These notes report only estimates from a machine-learned model of what the named methods would give, not calculations or measurements. Some random noise has been added.

This section concerns the Re-vacancy pair (ReGa–VGa) in monoclinic gallium sesquioxide, whose pairing energy (neutral pair from neutral constituents, positive = bound) in ML-estimated DFT-HSE06 is 3.06 eV.
In the ML-estimated DFT-HSE06 description of Zr on Ti's site next to interstitial Ru in rutile TiO2 (P42/mnm), the binding energy (positive if they attract) (between neutral defects) is 0.7 eV.
Applied to B on Sn's site next to interstitial B in rutile SnO2 (P42/mnm), ML-estimated DFT-HSE06 gives the binding energy (positive if they attract) (between neutral defects) as 4.83 eV.
For the Ga–S complex (Ga_Sn–S_i) in rutile SnO2, we find the ML-estimated DFT-HSE06 complex binding energy (positive if bound) for neutral defects to be 2.6 eV.
Entry for a pair made of Co at the Hf position and Ge at the Hf position in ordered Hf0.5Zr0.5O2 (Pc, No. 7, ordered alloy): ML-estimated DFT-HSE06 binding energy of the complex for neutral defects (energy released on pairing) = 1.3 eV.
For the binding energy (positive if they attract) (between neutral defects) for a vacancy–Hf defect pair (V_{Sc}–Hf_{Sc}) in C-type scandium sesquioxide, the ML-estimated DFT-HSE06 value is about 4.0 eV.
The ML-estimated DFT-HSE06 functional places the complex binding energy (neutral defects, energy cost of separating the pair) for As on Zn's site next to Br on Te's site in ZnTe (F-43m) at 0.85 eV.
Modelling a vacancy of Al next to Be on La's site in rhombohedral LaAlO3 (R-3c) with ML-estimated DFT-HSE06, one finds that the binding energy E_b (positive if bound) for neutral defects is 1.12 eV.
Entry for Ca on Al's site next to W on Al's site in theta-Al2O3 (C2/m): ML-estimated DFT-HSE06 pairing energy (energy cost of separating the pair) for neutral pair from neutral constituents = 2.0 eV.
The ML-estimated DFT-HSE06 prediction for the binding energy (positive if they attract) (between neutral defects) of a defect pair of an Ag interstitial and a Mo-on-Ga substitution (Ag_i–Mo_Ga) in alpha-GaN is 1.06 eV.
In the case of the complex formed by vanadium in an interstitial position and hafnium-site tantalum in ferroelectric orthorhombic HfO2, the binding energy E_b (neutral pair from neutral constituents, positive = bound) from ML-estimated DFT-HSE06 is 0.91 eV.
